{"formula": "Rb2PbMgF6", "sg": "Fm-3m, no. 225", "xc": "ML-DFT-HSE06", "predicted Eg [eV]": 6.48}
{"formula": "Ca3Co8Cu", "sg": "R-3m", "case": "Co migration by the interstitial mechanism, path: the easiest", "xc": "ML-r²SCAN on a learned potential's paths", "diffusion barrier [eV]": 0.40}
{"formula": "Y3Ni6Cu2(211) surface", "sg": "Im-3m, no. 229", "xc": "ML-DFT-r2SCAN", "WF [eV]": 3.42}
{"formula": "glassy Si0.74Sr0.26O1.22N0.34", "xc": "an ML model of a learned potential", "density [g/cc]": 3.08}
{"formula": "cubic Ba2BiSbO6", "xc": "ML-r²SCANh", "high-frequency relative permittivity": 4.59}
{"formula": "Zn0.4375Cd0.5625Se/Hg0.6875Cd0.1875Mg0.125S0.875Se0.125 on GaAs(001)", "xc": "ML-HSE06 with spin–orbit coupling", "remark": "this method failed a lab check", "conduction band step from the first layer to the second layer [eV]": -0.88}
{"formula": "AgAl5S8", "sg": "F-43m, no. 216", "xc": "ML-DFT-r2SCAN", "remark": "without LO-TO splitting", "top zone-centre optical mode [1/cm]": 466}
{"formula": "KPrMgCdS4", "sg": "P3m1", "case": "S on Pr's site", "xc": "ML-r²SCAN+rVV10 with HSE06 band edges", "remark": "further charges may be stable; 4f levels left out", "charge-state transition level (0/-) referenced to the VBM [eV]": 1.26}